Compound	Symmetry	Case	Functional	Remark	Result
amorphous Ge–As–S (17 at.% Ge, 13 at.% As and 70 at.% S)	-	-	an ML model of a learned potential	-	mass per unit volume 2.50 g/cm³
Mg$_3$Mn$_2$Zn$_2$P$_4$	P-3m1	-	ML-DFT-r2SCAN	without LO-TO splitting	top zone-centre optical mode 346 cm^-1
CaHf$_7$N$_{10}$	Pc	-	ML-DFT-r2SCAN	-	incompressibility 191 GPa
RbKZrBr$_6$	P2$_1$/c	-	ML-r²SCAN+rVV10	-	effective mass of electrons 8.7 m0
LiBe2AlP2Se	P63	-	ML-r²SCAN+rVV10	-	effective mass of electrons 0.43 m0
CdS	F-43m	(110) surface, from the bulk band edges	ML-DFT-r2SCAN	-	ionization energy 6.29 eV
AgLaO$_2$	P2$_1$/m	-	ML-r²SCAN and r²SCAN+rVV10	-	clamped-ion dielectric permittivity ε(∞) 4.63
a-Zr$_{0.6}$Pr$_{0.4}$O$_{1.8}$/Si heterojunction	-	-	ML-r²SCAN with hybrid band edges	a learned potential made the glass; this method failed a lab check; 4f levels left out	electron tunneling barrier 1.54 eV
BAg$_2$BiO$_2$Se$_2$	P2$_1$2$_1$2$_1$	-	ML-DFT-r2SCAN	-	predicted bandgap energy 1.41 eV
MgAlRhAu$_3$	Pmc2$_1$	-	ML-DFT-r2SCAN	-	plasma energy 4.80 eV
KBrF	I4/mmm	vacancy on the fluorine sublattice	ML-DD-RSH-CAM	further charges may be stable	acceptor level (-/0) above E$_v$ 4.23 eV
Hf$_6$Zr$_{12}$Ir$_4$Au$_3$N$_8$	P3m1	-	ML-DFT-r2SCAN	-	predicted bandgap energy 0.00 eV
amorphous Ge14Si25As6Se12Te43	-	-	ML-r²SCAN+D3	a learned potential made the glass	predicted E$_{gap}$ (excl. tail states) 1.29 eV
Pb/AlGaN$_2$ (0001) contact	-	-	ML-r²SCAN with HSE06 band edges	this method failed a lab check	φ$_{Bn}$ 1.52 eV
BaAcCuS$_3$	P1	-	ML-r²SCAN+rVV10	-	hole eff. mass 1.89 m0
(001) Sm$_7$YCu$_{16}$Pb$_8$ surface	P-1	-	ML-DFT-r2SCAN	-	surface energy σ 0.86 J m⁻²
MgCu$_4$Pt$_3$Au$_2$	P4$_2$/mnm	-	ML-DFT-r2SCAN	-	incompressibility 174 GPa
Lu$_2$Be$_2$SiO$_7$	Pca2$_1$	-	ML-DFT-HSE06	-	predicted bandgap energy 6.84 eV
AlAs–In$_{0.625}$Ga$_{0.375}$As$_{0.5}$Sb$_{0.5}$ heterointerface, pseudomorphic on Ga$_{0.625}$Al$_{0.375}$As(001)	-	-	ML-HSE06 + spin-orbit coupling	this method failed a lab check	E$_v$(first layer) - E$_v$(second layer) -1.45 eV
quartz-type GeO$_2$ (0001) covered by Nb (110)	-	-	ML-r²SCAN+rVV10 with HSE06 band edges	-	φ$_{Bn}$ 0.78 eV
Sr(N$_3$)Cl	P2$_1$/m	-	ML-r²SCAN+rVV10	without LO-TO splitting	top zone-centre optical mode 2197 cm^-1
NbNiB$_3$	Cmcm	-	ML-DFT-r2SCAN	-	incompressibility 285 GPa
K$_2$Mg$_2$Si$_2$O$_7$	P-1	-	ML-DFT-r2SCAN	-	predicted bandgap energy 4.96 eV
Ru(0001) on Ti-ended Ti2SC(0001) (211 MAX structure)	-	-	ML-r²SCAN+rVV10	this method failed a lab check	work of separation 5.41 J m⁻²